compound  symmetry  case  method  remark  result
Cu2CdSnTe3Se  Cm, No. 8  (31-2) surface  an ML model of the study of adsorption in HSE06 (starting from r²SCAN's structures)  -  adsorption energy of O by HSE06 1.79 eV
CaCe2O4F2  P-3m1  -  ML-DFT-r2SCAN  -  predicted band gap 2.19 eV
ReCo2  Cmcm  -  ML-DFT-r2SCAN  -  shear modulus 131 GPa
melt-quenched amorphous Al0.51Ga0.25Y0.24O0.797N0.468  -  -  ML-DFT-HSE06  a learned potential made the glass  predicted gap with tail states 3.68 eV